Surrogate-model predictions

ZB GaAs, substitutional lanthanum on the gallium site neighboring a vanadium interstitial
functional: ML-predicted hybrid DFT (HSE06)
binding energy (positive if they attract) (Fermi level at the conduction band's bottom): 0.24 eV

TiO2, interstitial Mo atom carrying total charge +2, anatase
functional: ML-predicted r2SCAN
activation energy for migration: 1.48 eV

β-Ga2O3, As on O's site next to Zr on Ga's site
functional: ML-predicted HSE06
binding energy (positive if they attract) (As_O(0) + Zr_Ga(+1) → As_O–Zr_Ga(+1)): -0.25 eV

Y2O3 [Ia-3], substitutional Mn on the Y sublattice diffusing with a Y vacancy in charge state +1, bixbyite
functional: ML-estimated r2SCAN
migration enthalpy: 2.97 eV

Hf0.5Zr0.5O2 in hafnia's polar orthorhombic form, with Hf and Zr in alternate (001) planes, Sc_Zr-Y_Hf pair
functional: ML-HSE06
remark: shallow levels aren't counted
transition level for 0/-2 relative to the VBM: 1.15 eV

4H-SiC [P63mc], complex of the Si monovacancy and one In atom in place of a host C atom at nearest-neighbour separation
functional: ML-estimated HSE06
charge-conserving binding energy for In_C(-1) + v_Si(-1) → In_C–v_Si(-2): 3.68 eV

A-La2O3, W on La's site next to a vacancy of La
functional: ML-estimated HSE06
remark: shallow levels aren't counted
-4/-5 thermodynamic level (from VBM): 5.14 eV

bixbyite In2O3 [Ia-3], As on O's site next to Ga on In's site
functional: estimated HSE06
remark: shallow levels aren't counted
+3/+1 thermodynamic level below the CBM: 0.85 eV

rutile SnO2, P at a site normally held by O and one F atom in an interstitial position on neighbouring sites
functional: estimated HSE06
pair binding energy for a Fermi level at the valence band's top: 1.18 eV

zinc-blende ZnTe, C on Zn's site next to Sb on Zn's site
functional: surrogate HSE06
remark: shallow levels aren't counted
energy of the 0/-1 transition below the conduction band bottom: 0.89 eV

monoclinic ZrO2 [P21/c], Mg_Zr-C_i complex
functional: surrogate HSE06
remark: shallow levels aren't counted
+2/-1 charge-state transition energy above the VBM: 3.35 eV

bulk 2H-MoS2, extra Cu atom between lattice sites as a nearest neighbour of C substituting for Mo
functional: estimated HSE06
pair binding energy (C_Mo(-1) + Cu_i(+1) → C_Mo–Cu_i(0)): 1.22 eV

diamond, single C interstitial with Sb substituting for C as its nearest neighbour
functional: surrogate HSE06
energy released by the reaction Sb_C(+1) + C_i(+1) → Sb_C–C_i(+2): 0.63 eV

α-quartz SiO2, C on O's site next to interstitial Be
functional: ML-HSE06
complex binding energy for total charge 0: 4.39 eV

hafnon, HfSiO4, Si at a site normally held by Hf and substitutional Ta on the Hf site side by side
functional: surrogate HSE06
remark: shallow levels aren't counted
-3/-5 level, VBM-referenced: 7.16 eV

zinc-blende CdTe, complex of a single Cd vacancy and Cu occupying one Cd site at nearest-neighbour separation
functional: ML-estimated HSE06
remark: shallow levels aren't counted
(0/-1) level measured from the valence band maximum: 0.4 eV

wurtzite GaN, nearest-neighbour configuration of a single N vacancy and the K interstitial
functional: ML-predicted HSE06
defect-pair binding energy for v_N(-1) + K_i(+1) → v_N–K_i(0): 1.34 eV

wurtzite AlN, Hf on the Al sublattice immediately neighbouring a single La atom replacing Al
functional: ML-estimated HSE06
remark: shallow levels aren't counted
transition level below conduction band (0/-1): 0.38 eV

BN [F-43m], nearest-neighbor pair of Si substituting for B and substitutional Lu on the B sublattice
functional: ML-estimated HSE06
neutral complex dissociation energy: 0.44 eV

diamond-cubic Ge, N_Ge-Te_Ge pair
functional: ML-estimated HSE06
binding energy (positive if they attract) (N_Ge(-1) + Te_Ge(+2) → N_Ge–Te_Ge(+1)): 1.77 eV

wurtzite ZnO [P63mc], Si replacing an O atom paired with a N atom at an interstitial site
functional: estimated HSE06
charge-neutral pair binding energy: 1.15 eV

B3 AlAs, first-neighbour pair formed by the As vacancy and a single Hf atom replacing Al
functional: ML-predicted HSE06
binding energy of the -1 complex: 1.45 eV

fluorite CaF$_2$, N at an interstitial site next to vanadium at an interstitial site
functional: estimated HSE06
E$_{bind}$ (isolated defects minus complex) for ($\mathrm{N_{i}}$-$\mathrm{vanadium_{i}}$)′ formed from $\mathrm{N_{i}}$′ + $\mathrm{vanadium_{i}}^{×}$: 0.52 eV

zinc-blende ZnSe, nearest-neighbor pair of Li substituting for Zn and a La_Zn substitution
functional: ML-estimated HSE06
binding energy (attraction positive) for La_Zn(+1) + Li_Zn(-1) → La_Zn–Li_Zn(0): 0.45 eV

monoclinic HfO2, nearest-neighbour pair of an interstitial Na atom and N at an interstitial site
functional: surrogate HSE06
binding energy (positive if they attract) (between neutral defects): 3.52 eV

diamond cubic silicon, pair made of vanadium at an interstitial site and chlorine at an interstitial site
functional: ML-predicted hybrid DFT (HSE06)
remark: shallow levels aren't counted
charge-state transition level (0/+1) referenced to the VBM: 0.73 eV

ceria (CeO2), P substituting for Ce immediately neighbouring As at a site normally held by O
functional: ML-HSE06
binding energy (positive if they attract) (As_O(+1) + P_Ce(+1) → As_O–P_Ce(+2)): 1.88 eV

alpha-BeO, Cr_i-Cu_i complex
functional: surrogate HSE06
complex binding energy for total charge +5: -2.44 eV

α-Al2O3, calcium substituting for aluminum paired with phosphorus at an aluminum site
functional: estimated HSE06
stabilization energy of the pair in Ca_Al(+1) + P_Al(+2) → Ca_Al–P_Al(+3): 0.05 eV

CoSi2, B_Co with a neighbouring V_Co, fluorite-type
functional: ML-estimated r2SCAN
kinetic barrier to long-range diffusion: 2.51 eV

YOF [R-3m], interstitial Bi atoms in charge state +3, rhombohedral
functional: surrogate r2SCAN
long-range migration barrier: 1.99 eV

bixbyite Sc2O3, nearest-neighbor pair of substitutional Mn on the Sc sublattice and Hf replacing a Sc atom
functional: estimated HSE06
remark: shallow levels aren't counted
0/-1 transition level relative to the CBM (downward): 1.35 eV